Rough figures, taken from calculations and perturbed at random

formula, symmetry, case, theory, remark, result
baddeleyite-type HfO₂, -, complex formed by a Sr atom occupying a Hf lattice site and a Sc atom occupying a Hf lattice site (Sr_Hf–Sc_Hf), approximate DFT-HSE06, the host may rearrange around Sc_Hf–Sr_Hf(0); the host may rearrange around Sr_Hf(+1), "E_bind (Sc_Hf⁻ + Sr_Hf⁺ → (Sc_Hf–Sr_Hf)⁰, energy cost of separating the pair) 0.75 eV"
alpha-quartz SiO₂, -, complex formed by a Sn atom occupying a Si lattice site and a B atom occupying a Si lattice site (Sn_Si–B_Si), approximate DFT-HSE06, the host may rearrange around B_Si–Sn_Si(+1), "E_bind (B_Si⁺ + Sn_Si⁰ → (B_Si–Sn_Si)⁺, energy cost of separating the pair) 0.36 eV"
HfZrO₄, "Pc, monoclinic", "complex formed by an Y atom occupying a Zr lattice site and a Ti atom occupying a Hf lattice site (Y_Zr–Ti_Hf), atomically ordered alloy", approximate DFT-HSE06, -, "E_bind (Fermi level at the conduction band minimum, energy cost of separating the pair) 0.03 eV"
4H-SiC, -, complex formed by a Ti atom occupying a Si lattice site and a S atom occupying a C lattice site (Ti_Si–S_C), approximate DFT-HSE06, -, "E_bind (S_C⁺ + Ti_Si⁰ → (S_C–Ti_Si)⁺, energy cost of separating the pair) 1.82 eV"